Estimates, from a fitted model

Columns: ML-estimated shear modulus G [GPa]; ML-estimated bulk modulus [GPa]
SrBr0.5Cl1.5O2F4 [C2/c, #15] | 9.9 25
Zr3BiF15 | 25.2 46
FeMoF | 63 160
Tl2Ni3H6S3O16 [Cmc2_1, #36] | 23.6 47
F0.97Ga0.03 | 4.60 6.7
AlCr4Sb [P6/mmm, #191] | 63 120
Cl2O3 | 7.7 12
GdNaMnP2 | 32.0 48